Approximate values: calculated results with some random noise added.

The approximate r²SCAN functional places the highest TS energy among impurity hops for Cr migration by the vacancy mechanism in Cu (Fm-3m, fcc, on Cu's site, paired with a vacancy of Cu) at about 1.0 eV.
Turning to Ni migration by the interstitial mechanism in WS2 (P63/mmc, bulk 2H, charge 0), the approximate HSE migration barrier in the (0 0 1) plane amounts to 1.3 eV.
With exchange and correlation described by approximate HSE, the E_bind (positive if bound) for neutral defects for the phosphorus-nickel pair (P_Si–Ni_i) in elemental silicon is -0.4 eV.
Result for the carbon-carbon pair (CO–CO) in m-zirconium oxide (remark: a level of C_O–C_O may be missing), approximate HSE level, (4+/2+) charge transition level above the VBM: about 2.26 eV.
For reference, the approximate r²SCAN E_seg (from bulk Si) for substitutional Zn on Ge or Si sites at the Si0.5Ge0.5/Si(110) interface (1.19×10¹⁴ atoms/cm²) (remark: the alloy is an ordered stand-in) is -0.39 eV.
The table lists the approximate r2SCAN+rVV10 with HSE06 band edges ΔE_c (Sc2S3 relative to SrSb2O6) for Fddd Sc2S3(001) on P-31m SrSb2O6(10-12) as 0.19 eV.
Applied to zinc sitting on aluminum or indium sites where the In0.5Al0.5As layer meets the underlying InP(001) (0.72×10¹⁴ atoms/cm²), approximate r²SCAN gives the E_seg (relative to bulk In0.5Al0.5As) as about -0.03 eV.
Estimated ΔE_c (InAs0.125Sb0.875 relative to InSb) for InSb/InAs0.125Sb0.875 on InAs0.125Sb0.875(001) (remark: a layer has next to no gap) (approximate HSE06 + SOC): 0.0 eV.
Modelling the vacancy-vacancy pair (VW–VW) in 2H-tungsten(IV) selenide with approximate HSE, one finds that the E_bind (positive if bound) for neutral defects is 2.64 eV.
Approximate r²SCAN predicts the E(Ga site, 8th atomic layer of GaAs) − E(main interface site) for cadmium sitting on aluminum or gallium sites where the Al0.5Ga0.5As layer meets the underlying GaAs(001) (1.56×10¹⁴ atoms/cm²) to be -0.01 eV.
Turning to YLuO3/KNbO3 on KNb0.75Sb0.25O3(001) (remark: this method failed a lab check: barrier for electrons), the approximate dielectric-dependent hybrid + SOC ΔE_c (KNbO3 relative to YLuO3) amounts to about -3.67 eV.
If approximate r2SCAN+rVV10 with HSE06 band edges is used for P3121 Te (10-10) covered by Pna21 CdP2 (100), the resulting ΔE_v (CdP2 relative to Te) is about -0.21 eV.
Next is the nitrogen-nitrogen pair (NO–NO) in monoclinic zirconium oxide (P21/c), where approximate HSE puts the E_bind (positive if bound) for neutral defects at about 1.90 eV.
In this work, the migration barrier E_m in the [0 0 1] direction for interstitial magnesium diffusion in zircon-type hafnium orthosilicate (I41/amd, charge state +2) at the approximate r²SCAN level is about 0.3 eV.
Note on Cu_i at the Ge/Si0.25Ge0.75(001) heterointerface (1.59×10¹⁴ atoms/cm²) (remark: another sort of site lies lower; the alloy is an ordered stand-in): energy difference ΔE for Ge-site substitution in the first Ge atomic layer, measured from the main interface site with approximate r²SCAN is -0.49 eV.
Note on I4/mmm Ba2ZrS4 (001)/P63/mmc InSe (0001): ideal work of separation (W_sep) with approximate r2SCAN+rVV10 is 0.40 J m-2.
